A fitted model's guesses for real and hypothetical materials (not calculations):

[ML-DFT-r2SCAN] Ac4 P1 S3 in C2/m: modulus of rigidity = 40.0 GPa
[ML-DFT-r2SCAN] Mo in Im-3m, dilute limit of Pt doping: dissolution energy from the elemental solute = 0.33 eV